These calculated values have been blurred a little, so none is exact

With approximate DFT-HSE06, we obtain for Be on Si's site next to Be on Si's site in 4H-SiC (space group P63mc) (remark: Be_Si–Be_Si can rearrange into a lower defect) a (2-/-) thermodynamic transition level above the valence band edge of 1.07 eV.
Calculations on the complex formed by an oxygen-site vacancy and carbon at the oxygen position (V_O–C_O) in α-Al₂O₃ (space group R-3c) with approximate DFT-HSE06 (remark: the host may rearrange around C_O–v_O(-3); a lower state of C_O–v_O(-3) may be missing) yield an E_bind (positive means attraction) for C_O′′ + V_O′ ⇌ (C_O–V_O)′′′ of 0.49 eV.